Machine-learning estimates, not calculations

The Mn_{i}-Be_{i} associate in ZB InP was studied in ML-HSE06, where its E_bind for Be_{i}^× + Mn_{i}^× ⇌ (Be_{i}–Mn_{i})^× (positive = bound) equals 0.7 eV.
The Ta_{Si}-Sb_{C} associate in 4H-CSi was studied in estimated HSE06, where its E_bind for Sb_{C}^• + Ta_{Si}^• ⇌ (Sb_{C}–Ta_{Si})^•• (positive = bound) equals -0.05 eV.
Within ML-estimated HSE06, the Cl_{i}-V_{O} associate in ceria (CeO2) (remark: shallow levels aren't counted) is found to have a (+1/0) CTL above the VBM of 3.24 eV.
Within ML-HSE06, the Ca_{Hf}-Ca_{Hf} associate in monoclinic HfO2 [#14] is found to have an E_bind for Ca_{Hf}^× + Ca_{Hf}^× ⇌ (Ca_{Hf}–Ca_{Hf})^× (positive = bound) of 0.58 eV.
The Ta_{Si}-Sc_{Si} associate in β-N4Si3 was studied in estimated HSE06, where its E_bind for Sc_{Si}′ + Ta_{Si}^× ⇌ (Sc_{Si}–Ta_{Si})′ (positive = bound) equals 0.25 eV.
Within surrogate r²SCAN, diffusion of interstitial Cr in Si [#227] (diamond-cubic, q=+1) is found to have a migration barrier of 0.8 eV.
Diffusion of Ti-site Ta via Ti vacancies in CTi [#225] (rock-salt) was studied in estimated r²SCAN, where its migration barrier equals 5.49 eV.
Diffusion of Ga-site As via Ga vacancies in GaN [#186] (wurtzite, q=-3) was studied in ML-predicted r²SCAN, where its migration barrier equals 2.61 eV.